Learned estimates of DFT results

## WB₂/InP(110) stack
ML-DFT (r2SCAN) results
interface energy: 1.72 J/m²

## CoWO₇Se (P2₁), Se–W exchange defect, charge: 0
ML-r²SCAN+U results
energy to exchange two nearby atoms: 1.50 eV

## β-Al1.5Ga0.5O3/β-In0.5Ga1.5O3 on β-Ga2O3(−201)
an ML model of a dielectric-dependent hybrid + SOC results
remark: this method failed a lab check
electron barrier from the first layer into the second: -1.42 eV

## ω-Hf, single aluminum impurity atom
ML-DFT (r2SCAN) results
heat of solution from its element: -0.53 eV

## KSc₃Ta₂TeWO₁₆ (C2)
ML-DFT (r2SCAN) results
remark: without LO-TO splitting
highest zone-center phonon: 886 cm⁻¹

## Fe₄N(110)/CaB₂O₄(001) junction
ML-r²SCAN+rVV10 results
remark: this method failed a lab check
work of separation: 1.03 J/m²

## GaAs0.6875P0.3125/In0.8125Ga0.1875As on GaAs(110)
ML-HSE06 + SOC results
remark: this method failed a lab check
hole barrier from the first layer into the second: -0.46 eV

## C₁₂H₁₁Sr₃ (P2₁)
ML-r²SCAN+rVV10 results
hole mass: 4.2 m_e